Estimates, from a fitted model

Table. ML-estimated average volume per atom [Å³ per atom].
H12PdC6O3Cl2 = 10.3
As2PH4C9O2 (P-1) = 13.6
DyLa = 34
RbAuCl4O12 = 15.9
CuH3PI = 17.1
PrH5Se2O8 = 11.8
BI20BrF14 = 30
RbH5S2N2O6 = 11.9
Ba2FeC3O9F = 12.7
Zn2WSeO7 (P2_1) = 13.7
K4Ta9P6O39 = 14.2
GdSeF = 19.6
K4SiSe4 = 32
CoI2O4 = 16.0
Ge5W2 = 15.6
Si0.15HgPH5C1.85O3 = 11.1